# Learned estimates of DFT results for real and hypothetical materials (not calculations)

According to ML-r2SCAN meta-GGA, In₂Mg₂Sr (space group P4/nmm) has a R(650 nm) of 55 %. According to ML-r2SCAN meta-GGA, PdRh₂Sc₄Zn (space group R3̄m) has a R(650 nm) of 53 %. According to ML-r2SCAN+rVV10, CaIrSb (space group P213) has a R(650 nm) of 48 %. According to ML-r2SCAN meta-GGA, B₁₄CoLa₂Yb₂ (space group Pbam) has a R(650 nm) of 42 %. According to ML-r2SCAN meta-GGA, NdRhSi₅ (space group P4/mmm) has a R(650 nm) of 57 %. According to ML-r2SCAN meta-GGA, SnTi₂Zn (space group Amm2) has a R(650 nm) of 49 %. At the ML-r2SCAN meta-GGA level, Ba3Pd2Sn7 (space group Cmmm) shows a R(650 nm) of 59 %. According to ML-r2SCAN meta-GGA, Au₈InMn₂ (space group C2/m) has a R(650 nm) of 68 %. At the ML-r2SCAN meta-GGA level, AuCu₂Sc (space group Pmmn) shows a R(650 nm) of 50 %. According to ML-r2SCAN meta-GGA, Mg2V2Zn (space group Immm) has a R(650 nm) of 58 %. At the ML-r2SCAN meta-GGA level, Ba3Pt2Be4 (space group C2/m) shows a R(650 nm) of 55 %. At the ML-r2SCAN meta-GGA level, LaMg₆MnY₄ (space group P6̄m2) shows a R(650 nm) of 60 %. According to ML-r2SCAN meta-GGA, pyrite-type PdSb₂ has a R(650 nm) of 63 %. According to ML-r2SCAN meta-GGA, BaZnRhGe2 (space group I-4m2) has a R(650 nm) of 42 %. At the ML-r2SCAN meta-GGA level, Fe₆MnY₂ (space group Fm3̄m) shows a R(650 nm) of 56 %. According to ML-r2SCAN meta-GGA, LaPTa (space group Pnma) has a R(650 nm) of 49 %. At the ML-r2SCAN meta-GGA level, CrPd₆Pt₂ (space group P1̄) shows a R(650 nm) of 73 %. At the ML-r2SCAN meta-GGA level, Ag₄Al₂Ca (space group I4/mmm) shows a R(650 nm) of 64 %. At the ML-r2SCAN meta-GGA level, P₂ScZr₂ (space group P4/mbm) shows a R(650 nm) of 50 %. According to ML-r2SCAN meta-GGA, La5SrIn4 (space group P4/mmm) has a R(650 nm) of 59 %. According to ML-r2SCAN meta-GGA, Ag₃Mn₂₂Pt₆Zr₂ (space group C2/m) has a R(650 nm) of 56 %. According to ML-r2SCAN meta-GGA, Ag₆Ba₁₅Sn₉Zn₅ (space group C2/m) has a R(650 nm) of 48 %. According to ML-r2SCAN+rVV10, As₂Sb₃SeY₆ (space group C2/m) has a R(650 nm) of 36 %. According to ML-r2SCAN meta-GGA, YbZnLa (space group P-62m) has a R(650 nm) of 65 %.